Values estimated by a neural network for real and hypothetical materials (not first-principles results)

Within ML-r2SCAN+rVV10 with HSE06 band edges, a CaSnO3(100) [Pnma]/Zn2SnO4(001) [Imma] [spinel (100)] heterostructure is found to have a VBO (CaSnO3 relative to Zn2SnO4) of -1.04 eV.
Within ML-DFT (r2SCAN), cubic Co6Mg2N in #225 is found to have a free-carrier plasma frequency of 3.03 eV.
Within ML-DFT (r2SCAN), melt-quenched amorphous Ti0.73Ta0.16Zr0.11O2.08 (remark: a learned potential made the glass) is found to have a static dielectric constant of 28.3.
CuAu(101) on top of LaPO4(010) was studied in ML-r2SCAN+rVV10 with HSE06 band edges, where its Ec − EF at the interface equals 3.97 eV.